1. AuIn5Se4S4 [P-42m]: ML-r²SCAN+rVV10 and r²SCAN infrared intensity sum 3492 km/mol